Surrogate-model predictions for materials that may not exist (not simulated directly):

Within ML-r2SCAN+rVV10 and r2SCAN, SnSO4 (P-1) is found to have an average ħω_LO of 39.0 meV.